Task: estimate the ML-HSE06 result for tetragonal Ag2VInS4 [I-4, tetragonal].
Answer: estimated E_gap 1.7 eV

Q: What does ML-HSE06 give for C26H6F4Ag4S4 [P-1]?
A: The estimated E_gap is 0.9 eV.

Task: estimate the ML-DD-r2SCANH result for rhombohedral GdGeO [R-3m, rhombohedral].
Answer: estimated E_gap 1.1 eV

Task: estimate the ML-HSE06 result for orthorhombic NaVP2S6 [Fdd2, orthorhombic].
Answer: estimated E_gap 2.3 eV

Task: estimate the ML-HSE06 result for tetragonal LaScTeO6 [P4_32_12, tetragonal].
Answer: estimated E_gap 5.0 eV

Q: What does ML-HSE06 give for orthorhombic AgVO2(TeO3) [Pbcm, orthorhombic]?
A: The estimated E_gap is 2.8 eV.

Task: estimate the ML-HSE06 result for orthorhombic Sr4N2Cl5 [Immm, orthorhombic].
Answer: estimated E_gap 1.4 eV

Task: estimate the ML-HSE06 result for RbLiMg2AlP3 [P21/c].
Answer: estimated E_gap 2.4 eV

Task: estimate the ML-HSE06 with spin-orbit coupling result for triclinic Ag2ZnSiS4 [P1, triclinic].
Answer: estimated E_gap 2.8 eV

Task: estimate the ML-HSE06 result for monoclinic BiTlSe2 [Cm, monoclinic].
Answer: estimated E_gap 0.7 eV

Task: estimate the ML-HSE06 result for trigonal AgZnYF6 [P-31c, trigonal].
Answer: estimated E_gap 4.7 eV

Task: estimate the ML-HSE06 result for trigonal strontium dodecahydro-closo-dodecaborate (SrB12H12) [P31c, trigonal].
Answer: estimated E_gap 6.9 eV